Surrogate-model predictions

{"compound": "Pt (111)/Ba2NF (01-12) junction", "method": "estimated r²SCAN+rVV10", "remark": "this method failed a lab check: work of separation", "work of separation (WoS) [J m-2]": 1.1}
{"compound": "Al(111) on LaInO3(010) (orthorhombic perovskite structure)", "method": "estimated r²SCAN+rVV10", "remark": "this method failed a lab check: a work of adhesion's change between two substrates", "interfacial cleavage energy [J m-2]": 2.7}
{"compound": "Tb (10-11)/ZrRu (110) junction", "method": "estimated r²SCAN+rVV10", "work of separation (WoS) [J m-2]": 3.1}
{"compound": "PtSn2 (111)/CaTiO3 (010) junction", "method": "estimated r²SCAN+rVV10", "remark": "this method failed a lab check: work of separation", "work of separation (WoS) [J m-2]": 0.8}